BiScBa$_3$Sb$_2$ (#12) by ML-r2SCAN => predicted electronic band gap 1.12 eV
bilayer Nb2NiSe6 by ML-r2SCAN+rVV10 (remark: this method failed a lab check) => W$_{sep}$ 0.347 J/m²
4H-SiC(000$\bar{1}$) contacted by TaRh$_3$ by ML-r2SCAN with HSE06 band edges (remark: this method failed a lab check) => barrier height Φ$_{Bn}$ 1.15 eV
Cu(111)/monolayer WS$_2$ by ML-r2SCAN+rVV10 => unrelaxed interfacial cleavage energy 0.83 J/m²
Ga$_2$Zr$_2$Hf(310) surface (#127) by ML-r2SCAN => γ$_{surf}$ 1.97 J/m²
GaLiLa (#62) by ML-r2SCAN => formation enthalpy -0.45 eV atom⁻¹
spinel-structured MgGa$_2$O$_4$(001) with a Sn(100) overlayer by ML-r2SCAN+rVV10 with HSE06 band edges => barrier height Φ$_{Bn}$ 1.48 eV
Rh$_3$Pt$_3$La$_2$(0001) surface (#2) by ML-r2SCAN+rVV10 => γ$_{surf}$ 1.79 J/m²
amorphous tungsten-tellurium-selenium (7 at.% W, 21 at.% Te and 72 at.% Se) by ML-r2SCAN+rVV10 (remark: a learned potential made the glass) => tensile modulus 15.1 GPa
VLiAg$_2$I$_6$ (#12) by ML-HSE06 => predicted electronic band gap 1.39 eV
amorphous gallium-arsenic-tellurium-selenium (8 at.% Ga, 17 at.% As, 11 at.% Te and 64 at.% Se) by ML-r2SCAN+D3 (remark: a learned potential made the glass) => predicted band gap (tail states excluded) 1.33 eV
amorphous SiO$_2$/HfO$_2$ gate stack with 75% Al–25% Sr oxide dipole layer by ML-r2SCAN (remark: a learned potential made the glass; this method failed a lab check; the HfO2 is largely crystalline) => threshold-voltage change (ΔV$_{TH}$) -0.286 V
AlSiSe (#14), Se-site vacancy by ML-DD-RSH-CAM (remark: further charges may be stable) => (+/0) CTL above the VBM 0.58 eV
HoB2 (P6/mmm), (30-31) surface by ML-r2SCAN => γ$_{surf}$ 2.21 J/m²
Sb$_2$MgTeO$_6$ (#225) by ML-HSE06 with spin-orbit coupling where it matters, over all directions => conduction-band effective mass 0.53 m₀
amorphous Fe61Au22Al10Sr7 by ML-r2SCAN (remark: a learned potential made the glass; the modulus is about 15% above a fully relaxed glass's) => tensile modulus 85 GPa
SnIn$_2$Rh$_6$Nd$_7$(001) surface (#38) by ML-RPBE => adsorption energy of atomic hydrogen at the GGA-RPBE level -0.42 eV
a-La$_{23.6}$Si$_{17.8}$O$_{34}$N$_{24.6}$ by ML-r2SCAN with HSE06's shift (remark: a learned potential made the glass; this method failed a lab check) => predicted Tauc band gap 3.75 eV
Bi(01$\bar{1}$2)/monolayer SnS$_2$ by ML-r2SCAN+rVV10 with HSE06 band edges (remark: this method failed a lab check) => barrier height Φ$_{Bn}$ 0.22 eV
Ag(110)/monolayer α-In$_2$Se$_3$ (tetrahedral In down) by ML-r2SCAN+rVV10 with HSE06 band edges (remark: this method failed a lab check) => barrier height Φ$_{Bn}$ 0.11 eV
ScYLa$_2$Te$_6$ (#14), at 300 K by ML-r2SCAN+rVV10 => lattice thermal conductivity κ$_{pure}$ of isotopically pure material 1.01 W/m·K
BiRhLa (#8) by ML-r2SCAN => Drude plasma energy ħΩ_p 1.54 eV
PdCaMn$_3$O$_6$ (#167) by ML-r2SCAN => conduction-band effective mass 3.0 m₀
NbTiS$_4$(001) surface (#10) by ML-r2SCAN+rVV10 => γ$_{surf}$ 0.19 J/m²
IrPdSn4 (P4/mmm), neutral Ir vacancy, Ir-rich by ML-r2SCAN => energy of formation 1.75 eV
amorphous germanium-selenium-sulfur (37 at.% Ge, 48 at.% Se and 15 at.% S) by ML-r2SCAN+rVV10 (remark: a learned potential made the glass) => tensile modulus 19.8 GPa
amorphous As31Ge9Te60 by ML-r2SCAN+D3 (remark: a learned potential made the glass) => ΔE$_{form}$ 0.11 eV atom⁻¹
KCsO (#160) by ML-r2SCAN => average linear thermal expansivity at T = 300 K 29.5 ppm/K
C$_{10}$H$_{11}$BrN$_2$O$_2$S (#2) by ML-r2SCAN+rVV10 => conduction-band effective mass 6.5 m₀
a-Ta-Al-O (cation ratio Ta:Al = 57:43) by an ML model of a learned potential => density 5.60 g/cm^3
In$_{0.125}$Al$_{0.4375}$Ga$_{0.4375}$Sb/In$_{0.5}$Al$_{0.1875}$Ga$_{0.3125}$As$_{0.5}$Sb$_{0.5}$ heterojunction, pseudomorphic on GaSb(001) by ML-HSE06 with spin–orbit coupling (remark: this method failed a lab check) => conduction band offset of the second layer with respect to the first layer -0.73 eV
I4/mmm In(101) on P6/mmm LaZn5(10-10) by ML-r2SCAN+rVV10 (remark: this method failed a lab check) => ideal work of separation 1.83 J/m²